Predictions of a model fitted to DFT for known or invented materials

1. Sr$_{2}$YBi$_{9}$Pt$_{9}$ (C2/m): ML-r²SCAN C13 69 GPa
2. LaAsS$_{3}$ (Pnma): ML-r2SCAN+rVV10 C13 37 GPa
3. TiY$_{2}$ (Cmcm): ML-r²SCAN C13 30 GPa
4. Y$_{2}$Fe$_{3}$Ni$_{18}$Ir (P$\bar{3}$m1): ML-r²SCAN C13 108 GPa
5. Ag$_{9}$ZnSi$_{2}$ (P4/mmm): ML-r²SCAN C13 95 GPa
6. Y$_{3}$RhAg$_{2}$ (Cmmm): ML-r²SCAN C13 67 GPa
7. TmNi4Sb2 (P42/mnm): ML-r²SCAN C13 113 GPa
8. Cs$_{3}$SrIn$_{2}$ (Pmc2$_{1}$): ML-r²SCAN C13 4 GPa
9. HfFeCoSi$_{2}$ (I$\bar{4}$m2): ML-r²SCAN C13 127 GPa
10. Zn$_{3}$Mo$_{4}$ (I4/mmm): ML-r²SCAN C13 128 GPa
11. Mn3Cu2Bi3As4 (P21/m): ML-r2SCAN+rVV10 C13 37 GPa
12. Mg$_{4}$GaNiRh$_{2}$C$_{2}$ (R$\bar{3}$m): ML-r²SCAN C13 54 GPa
13. Ba$_{3}$OTe$_{2}$ (P4/nmm): ML-r2SCAN+rVV10 C13 15 GPa
14. Mg$_{2}$Ti$_{3}$Cr$_{3}$Ga$_{4}$Au$_{4}$ (R$\bar{3}$m): ML-r²SCAN C13 58 GPa
15. Y6As2P3S (C2/m): ML-r²SCAN C13 52 GPa
16. LaRh$_{2}$ZnSb (P4/nmm): ML-r²SCAN C13 110 GPa
17. RbBr (I4/mmm): ML-r2SCAN+rVV10 C13 9 GPa
18. Ba$_{2}$SeS$_{6}$ (P$\bar{1}$): ML-r2SCAN+rVV10 C13 19 GPa
19. AgNi$_{7}$ (R$\bar{3}$m): ML-r²SCAN C13 113 GPa
20. Sr$_{3}$CaSn$_{12}$ (P4/mmm): ML-r²SCAN C13 31 GPa
21. Nb3V2CrMo3 (P6/mmm): ML-r²SCAN C13 153 GPa
22. ZrNiAl5 (P4/mmm): ML-r²SCAN C13 69 GPa
23. NiRh(VO$_{4}$)$_{2}$ (Pbcn): ML-r2SCAN+U C13 98 GPa
24. AuBe$_{5}$ (P$\bar{3}$): ML-r²SCAN C13 56 GPa
25. SrFe$_{9}$Ge$_{4}$ (I4/mcm): ML-r²SCAN C13 73 GPa
26. Na12Ce7O19(O2) (P1): ML-r²SCAN C13 45 GPa
27. Yb$_{4}$ScNiPb$_{2}$S$_{9}$ (R3m): ML-r²SCAN C13 40 GPa
28. PbS2O5(GeO3)2 (P-1): ML-r2SCAN+rVV10 C13 37 GPa
29. Zr5CS3 (P63/mcm): ML-r²SCAN C13 100 GPa
30. Sc$_{3}$Ti$_{16}$Si$_{5}$ (Cmmm): ML-r²SCAN C13 82 GPa
31. LaMgSc2In4 (Amm2): ML-r²SCAN C13 36 GPa
32. Ca2MgAu3Hf4 (P-4m2): ML-r²SCAN C13 68 GPa